Estimated by a model fitted to DFT

According to ML-estimated r2SCAN+rVV10, MnPd(110) on top of SrNb$_4$O$_6$(001) has a separation work of 1.4 J/m². At the ML-estimated r2SCAN+rVV10 level, NbRh$_3$(111) on top of Li$_2$O(111) (remark: this method failed a lab check: work of separation) shows a separation work of 1.2 J/m². According to ML-estimated r2SCAN+rVV10, Pm-3m LaSn3(111) on R-3m RbHoS2(0001) (remark: this method failed a lab check: work of separation) has a separation work of 0.2 J/m². At the ML-estimated r2SCAN+rVV10 level, Ag$_2$O$_3$(110) on top of KLaS$_2$(0001) shows a separation work of 0.8 J/m². According to ML-estimated r2SCAN+rVV10, Hf$_3$Al$_3$C$_5$(0001) on top of CrGeTe$_3$(0001) (remark: this method failed a lab check: work of separation) has a separation work of 1.5 J/m².